Formula; Space group; System; Method; Remark; Result
Te43As32Sb25 glass; -; -; ML-r2SCAN with HSE06's shift; "a learned potential made the glass; this method failed a lab check"; estimated Tauc band gap 0.59 eV
Zn0.5Cd0.5Se0.5Te0.5–CdS0.5625Se0.4375 heterointerface grown on InP(001); -; -; ML-HSE06 + spin-orbit coupling; this method failed a lab check; CBM of CdS0.5625Se0.4375 relative to Zn0.5Cd0.5Se0.5Te0.5 -0.60 eV
bilayer HfTe; -; -; ML-r2SCAN+rVV10; this method failed a lab check; work of adhesion (Wad) 0.505 J/m^2
Cl5H4PuRb2Sc; P2_1/m; -; ML-r2SCAN+rVV10; -; formation energy from the elements -1.67 eV atom⁻¹
Ni4PSb; R-3m; neutral vacancy on the P sublattice (V_P), under phosphorus-rich conditions; ML-r²SCAN; -; formation enthalpy 2.37 eV
Zn0.1875Cd0.5625Mg0.25Te/Zn0.1875Mg0.8125Se0.25Te0.75 on CdTe(001); -; -; ML-HSE06 + spin-orbit coupling; this method failed a lab check; VBM of Zn0.1875Cd0.5625Mg0.25Te relative to Zn0.1875Mg0.8125Se0.25Te0.75 0.38 eV
B8BaC2N6; Pnnm; -; ML-HSE06; -; high-frequency dielectric constant ε∞ 4.87
Ga2Ni4Sn3Zn6(100) slab; I4/mmm; -; ML-PBEsol; -; surface energy per unit area 1.03 J/m^2
Cs2HfMg3Se6; Pm; -; ML-r²SCAN; -; shear modulus μ 15.8 GPa
HfO2-Al2O3-SiO2 glass (molar ratio 59.6:24.2:16.1); -; -; ML-r2SCAN with HSE06's shift; "a learned potential made the glass; this method failed a lab check"; estimated Tauc band gap 5.81 eV
CLaLi; P4/mmm; -; ML-r2SCAN+D4; -; estimated energy band gap 0.00 eV
glassy W51Co32Hf9Y8; -; -; ML-r²SCAN; a learned potential made the glass; per-atom formation energy 0.27 eV atom⁻¹